Estimated by a model fitted to DFT

1. fcc Cu(100)/fcc Au(111) junction: ML-predicted r2SCAN+rVV10 work of separation W_sep 3 J/m^2
2. cubic ScPt(110)/orthorhombic CaZrO₃(001) junction: ML-predicted r2SCAN+rVV10 (remark: this method failed a lab check: work of separation) work of separation W_sep 2 J/m^2
3. orthorhombic Ag₃Sn(100)/rhombohedral Ga₃PO₇(112̄0) junction: ML-predicted r2SCAN+rVV10 (remark: this method failed a lab check: work of separation) work of separation W_sep 1.6 J/m^2
4. monoclinic HfZrO₄(001) [ferroelectric hafnia (100)]/β-PbF₂(111) junction: ML-predicted r2SCAN+rVV10 work of separation W_sep 1.6 J/m^2
5. tetragonal Nb₄O₅(201)/hexagonal TaS₂(0001) junction: ML-predicted r2SCAN+rVV10 work of separation W_sep 1.7 J/m^2
6. film of Au(111) on ZrO₂(100) (polar orthorhombic hafnia type): ML-predicted r2SCAN+rVV10 (remark: this method failed a lab check: a work of adhesion's change between two substrates) work of separation W_sep 0.7 J/m^2
7. hexagonal NiSb(101̄1)/δ-ZnCl₂(100) junction: ML-predicted r2SCAN+rVV10 (remark: this method failed a lab check: work of separation) work of separation W_sep 1.1 J/m^2
8. R-3m Al4C3(0001) on I41/amd YPO4(110): ML-predicted r2SCAN+rVV10 work of separation W_sep 1 J/m^2
9. P-4m2 AlGaAs2(100) [zincblende (110)] on F-43m GaP(110): ML-predicted r2SCAN+rVV10 work of separation W_sep 2.1 J/m^2
10. NaCl-type HoS(100)/β-KBiS₂(101̄4) junction: ML-predicted r2SCAN+rVV10 (remark: this method failed a lab check: work of separation) work of separation W_sep 0.8 J/m^2
11. orthorhombic Ag₃Sn(001)/cubic Ti₂C(100) junction: ML-predicted r2SCAN+rVV10 work of separation W_sep 2.4 J/m^2
12. cubic LaNi₂(110)/cubic SrTl(111) junction: ML-predicted r2SCAN+rVV10 work of separation W_sep 1.8 J/m^2
13. cubic SrMg(111)/hexagonal NbSe₂(0001) junction: ML-predicted r2SCAN+rVV10 work of separation W_sep 2 J/m^2
14. fcc Pb(100)/tetragonal Zr₃GeO₈(001) junction: ML-predicted r2SCAN+rVV10 (remark: this method failed a lab check: work of separation) work of separation W_sep 0.5 J/m^2
15. orthorhombic ZrSi(010)/β-K₂SO₄(001) junction: ML-predicted r2SCAN+rVV10 (remark: this method failed a lab check: work of separation) work of separation W_sep 0.4 J/m^2
16. cubic LaMg(100)/tetragonal Ni₃P(100) junction: ML-predicted r2SCAN+rVV10 work of separation W_sep 3.3 J/m^2